Approximate values from a learned model:

At the ML-r2SCAN shifted to the HSE06 gap level, rhombohedral RaSnO₃ (#148) shows an Abbe number (νd) of 36.3. At the ML-r2SCAN shifted to the HSE06 gap level, orthorhombic Ba₂TlCu₂GaO₇ (#46) shows an Abbe number (νd) of 6.8. According to ML-r2SCAN+rVV10 shifted to the HSE06 gap, triclinic Ba₂₀H₁₂Cd₃P₂O₁₂ (#2) has an Abbe number (νd) of 8.4. At the ML-r2SCAN+rVV10 shifted to the HSE06 gap level, monoclinic C₁₄H₁₃NOI (#4) shows an Abbe number (νd) of 16.0. According to ML-r2SCAN+rVV10 shifted to the HSE06 gap, RbGaAl2Br8 (R-3) has an Abbe number (νd) of 26.2. According to ML-r2SCAN+rVV10 shifted to the HSE06 gap, monoclinic C₄H₇N₃O₅Se (#9) has an Abbe number (νd) of 32.0. According to ML-r2SCAN shifted to the HSE06 gap, monoclinic SrAsO₂Br (#11) has an Abbe number (νd) of 29.1. According to ML-r2SCAN shifted to the HSE06 gap, orthorhombic CsNpNbO₆ (#74) has an Abbe number (νd) of 17.6. At the ML-r2SCAN shifted to the HSE06 gap level, K2Zr2Ge2O7 (P-3m1) shows an Abbe number (νd) of 20.3. According to ML-r2SCAN+U+rVV10 shifted to the HSE06 gap, monoclinic Na₃CaMnZnF₉ (#15) has an Abbe number (νd) of 84. According to ML-r2SCAN+rVV10 shifted to the HSE06 gap, Sn2SiO6 (Pnnm) has an Abbe number (νd) of 42.0. At the ML-r2SCAN shifted to the HSE06 gap level, triclinic Ca₄Tb₂Zr₃Bi₆S₂₂ (#1) shows an Abbe number (νd) of 6.9. At the ML-r2SCAN shifted to the HSE06 gap level, orthorhombic CaZnOS (#36) shows an Abbe number (νd) of 23.7. At the ML-r2SCAN+rVV10 shifted to the HSE06 gap level, monoclinic C₁₁H₁₅N₅O₃Se (#4) shows an Abbe number (νd) of 18.7. According to ML-r2SCAN shifted to the HSE06 gap, trigonal KTlSeO₃ (#164) has an Abbe number (νd) of 22.5. According to ML-r2SCAN shifted to the HSE06 gap, monoclinic K₂Be₂O₃ (#14) has an Abbe number (νd) of 56.5. According to ML-r2SCAN shifted to the HSE06 gap, Li10ZnI2Cl10 (P21) has an Abbe number (νd) of 40.7. According to ML-r2SCAN+rVV10 shifted to the HSE06 gap, monoclinic Ca₃NI₃ (#11) has an Abbe number (νd) of 17.3. According to ML-r2SCAN shifted to the HSE06 gap, triclinic SrLaSi₄N₇ (#2) has an Abbe number (νd) of 32.6. At the ML-r2SCAN+rVV10 shifted to the HSE06 gap level, triclinic C₁₅H₁₃KN₂OSe₂ (#2) shows an Abbe number (νd) of 10.2. At the ML-r2SCAN+rVV10 shifted to the HSE06 gap level, RbScGeCl6 (P312) shows an Abbe number (νd) of 20.9. At the ML-r2SCAN+rVV10 shifted to the HSE06 gap level, orthorhombic CsSrLaLuCl₉ (#24) shows an Abbe number (νd) of 47.1. At the ML-r2SCAN+rVV10 shifted to the HSE06 gap level, trigonal KCdTlBr₆ (#149) shows an Abbe number (νd) of 10.2. According to ML-r2SCAN+rVV10 shifted to the HSE06 gap, rhombohedral Al₇Te₁₀ (#155) has an Abbe number (νd) of 8.2. At the ML-r2SCAN+rVV10 shifted to the HSE06 gap level, monoclinic Ge₁₄H₁₁NO (#4) shows an Abbe number (νd) of 6.4. At the ML-r2SCAN+U shifted to the HSE06 gap level, AcMn4O(NdO3)3 (Cm) shows an Abbe number (νd) of 25.6. According to ML-r2SCAN+rVV10 shifted to the HSE06 gap, monoclinic Sr₃ZrTlAsS₈ (#12) has an Abbe number (νd) of 6.8. At the ML-r2SCAN shifted to the HSE06 gap level, tetragonal Ba₂SrAu₆F₂₄ (#97) shows an Abbe number (νd) of 45.0. According to ML-r2SCAN+U shifted to the HSE06 gap, monoclinic RbScSnO₄ (#6) has an Abbe number (νd) of 38.8. According to ML-r2SCAN shifted to the HSE06 gap, tetragonal Sr₂GeSiN₄ (#82) has an Abbe number (νd) of 29.4. According to ML-r2SCAN shifted to the HSE06 gap, monoclinic IrAl₂SiO₆ (#15) has an Abbe number (νd) of 19.2. At the ML-r2SCAN shifted to the HSE06 gap level, Cs4VO4(OH) (Pnma) shows an Abbe number (νd) of 35.7.